Compound	Space group	Case	Functional	Remark	Result
Ga$_{6}$La$_{2}$Si$_{3}$Y$_{4}$Zn$_{15}$	P3m1	-	ML-r²SCAN	-	plasma frequency ω$_{p}$ 2.64 eV
SnS$_{2}$(0001) (P-3m1)/Sr$_{2}$Ta$_{2}$O$_{7}$(010) (Cmcm) junction	-	-	ML-r2SCAN+rVV10	this method failed a lab check	W$_{sep}$ 0.32 J/m^2
BaZrO$_{3}$(110) (Pm-3m)/Y$_{2}$O$_{3}$(110) (Ia-3)	-	-	ML-r2SCAN+rVV10 with HSE06 band edges	-	valence band offset ΔE$_{v}$ (positive if lower in Y$_{2}$O$_{3}$) 0.03 eV
ordered NiTe$_{0.25}$S$_{0.75}$	P-43m	S interstitial migration, path: the easiest	ML-r2SCAN+rVV10 on a learned potential's paths	-	diffusion barrier 0.62 eV
titanium containing dissolved potassium at 800 kelvin	-	-	ML-r²SCAN	-	free energy of solute segregation to grain boundaries -0.49 eV
Ba$_{12}$SSe$_{2}$Te$_{9}$	P-1	-	ML-r2SCAN+rVV10	-	modulus of elasticity in shear 19.2 GPa
InO$_{8}$Ta$_{2}$Zn$_{2}$	C2/c	-	ML-r2SCAN+U	-	effective mass of electrons 4.3 m0
Ge$_{6}$Na$_{9}$O$_{18}$Rh	P4/nmm	-	ML-r2SCAN+rVV10	-	E$_{form}$ -1.89 eV per atom